Surrogate-model predictions

Calculations on P42/mnm GeO2(110) on P4/nmm BaHI(001) with ML-predicted r2SCAN+rVV10 yield an ideal work of separation of 0.3 J/m^2. With ML-predicted r2SCAN+rVV10, we obtain for MnIr (101) (P4/mmm) covered by LaMg2 (111) (Fd-3m) an ideal work of separation of 2.8 J/m^2.